formula	functional	remark	n-SBH [eV]
Fe(110) contact to ML SnSe	ML-r²SCAN+rVV10 with HSE06 band edges	this method failed a lab check	0.76
Ta(111) contact to ML Bi2Se3	ML-r²SCAN+rVV10 with HSE06 band edges	this method failed a lab check	-0.42